These calculated values have been blurred a little, so none is exact

| Crystal | Space group | System | Functional | Remark | Result |
|---|---|---|---|---|---|
| α-Al2O3 | R-3c | nitrogen on the oxygen site beside a F_O substitution | approximate HSE06 | - | energy of the 0/-2 transition above the valence band top 8.08 eV |
| monoclinic HfO2 | - | Lu on Hf's site next to Ta on Hf's site | approximate HSE06 | - | +1/0 thermodynamic level (from VBM) 0.47 eV |
| 4H-CSi | - | complex of F substituting for C and vanadium substituting for Si | approximate HSE06 hybrid DFT | - | acceptor ionization energy (0/-) 2.06 eV |
| wurtzite AlN | P63mc | Ge_Al-V_Al pair | approximate HSE06 | - | ε(+1/0) above the valence band maximum 1.17 eV |
| β-Ga2O3 | - | Al on the Ga site paired with Be at a Ga site | approximate HSE06 | - | transition level above valence band (0/-1) 1.69 eV |
| monoclinic ZrO2 | P21/c | nearest-neighbor pair of a fluorine atom at an interstitial site and titanium at a zirconium site | approximate HSE06 | Ti_Zr–F_i(+1) can rearrange into a lower defect; Ti_Zr–F_i(+1) is lower with its parts further apart; the host may rearrange around Ti_Zr–F_i(+1); a lower state of Ti_Zr–F_i(+1) may be missing; the host may rearrange around Ti_Zr–F_i(0); Ti_Zr–F_i can rearrange into a lower defect | transition level above valence band (+1/0) 0.43 eV |